These calculated values have been blurred a little, so none is exact.

For the metastable (2+/+) thermodynamic transition level below the conduction band edge for a S–vacancy defect pair (S_O–Vac_Si) in α-quartz SiO2, the approximate DFT-HSE06 value is about 3.0 eV.
If approximate DFT-HSE06 is used for Ca on Al's site next to interstitial H in wurtzite AlN (P63mc), the resulting metastable (0/-) thermodynamic transition level below the conduction band edge is about -0.70 eV.
Property: metastable (4+/3+) thermodynamic transition level below the conduction band edge; system: C on O's site next to Sr on Hf's site in HfO2 (Pca21) (remark: C_O–Sr_Hf(+4) has rearranged away from the named sites; C_O–Sr_Hf(+4) may not be converged); approximate DFT-HSE06 value: about 2.6 eV.
For a S–Te defect pair (S_P–Te_P) in GaP, we find the approximate DFT-HSE06 metastable (2+/+) thermodynamic transition level below the conduction band edge to be about 0.11 eV.
